Rough figures, taken from calculations and perturbed at random

{"compound": "CaF2", "space_group": "Fm-3m", "system": "Na migration by the vacancy mechanism, fluorite-type, on Ca's site, paired with a vacancy of Ca, charge -3", "method": "approximate DFT (r2SCAN)", "remark": "The guest and the vacancy have formal charges of one sign, so they may repel, and be kept together only by the definition", "3D migration barrier [eV]": 1.92}
{"compound": "zinc-blende InP", "system": "La_i diffusion, triply positive", "method": "approximate DFT (r2SCAN)", "3D migration barrier [eV]": 0.52}
{"compound": "ordered ferroelectric Hf0.5Zr0.5O2", "system": "Cu_i diffusion, singly positive", "method": "approximate hybrid DFT (HSE06)", "migration barrier along [1 0 0] [eV]": 1.24}
{"compound": "zinc-blende ZnS", "system": "Sb_i diffusion, singly negative", "method": "approximate hybrid DFT (HSE06)", "remark": "In r2SCAN a form with the displaced host atom further from the guest, or the host further rearranged, lies up to 0.2 eV below the lowest compact form", "3D migration barrier [eV]": 0.53}
{"compound": "ZnSe", "space_group": "F-43m", "system": "Zr migration by the interstitial mechanism, zinc-blende, charge +1, unpaired electrons: 3", "method": "approximate DFT (r2SCAN)", "remark": "The search reached its limit of time before it had tried every likely hop, so a lower path is likelier than usual; If the spin changes on the way, to 1 unpaired electrons, the barrier in r2SCAN could be as low as 0.78 eV", "3D migration barrier [eV]": 1.64}
{"compound": "Al2O3", "space_group": "C2/m", "system": "As migration by the interstitial mechanism, θ-phase, charge -1", "method": "approximate hybrid DFT (HSE06)", "migration barrier along [0 1 0] [eV]": 0.31}
{"compound": "zinc-blende CdTe", "system": "H_i diffusion, singly positive", "method": "approximate hybrid DFT (HSE06)", "3D migration barrier [eV]": 0.69}
{"compound": "orthorhombic Si2N2O", "system": "Pt_i diffusion, net charge 0", "method": "approximate DFT (r2SCAN)", "migration barrier along [0 0 1] [eV]": 1.2}